## β-Ga$_2$O$_3$/β-Ga$_{1.75}$Al$_{0.25}$O$_3$ heterojunction, coherently strained to (−201)-oriented β-Al$_{0.5}$In$_{0.25}$Ga$_{1.25}$O$_3$
an ML model of a dielectric-dependent hybrid+SOC results
remark: this method failed a lab check
hole barrier from the first layer into the second: 0.01 eV

## Na$_2$Ga$_8$Co$_{13}$Pt$_3$ (R-3m, no. 166)
ML-r2SCAN+rVV10 results
predicted band gap: 0.00 eV